A fitted model's guesses for possibly hypothetical materials (not calculations):

formula  space group  method  C12 [GPa]
Sc₂Co₃RuP₄ (scandium cobalt ruthenium phosphide)  P4̄m2  ML-r2SCAN meta-GGA  131